Estimates for ideal, clean interfaces

ML-r2SCAN+rVV10 gives a lanthanum copper oxysulfide (102) [P4/nmm]/SiGe(110) [F-43m] junction a work of separation (WoS) of 1.54 J/m^2.